Machine-learning estimates, not calculations

crystal & space group & system & functional & migration barrier [eV] \\
\hline
4H-CSi & P6$_3$mc, No. 186 & vacancy-assisted diffusion of substitutional vanadium on Si sites, 1+ charge state & estimated HSE06 hybrid DFT & 6.04 \\